Estimates for ideal, clean interfaces

- NbRu(101)/ZrAl<sub>3</sub>(001): ML-r2SCAN+rVV10 interface separation energy 3.97 J m⁻²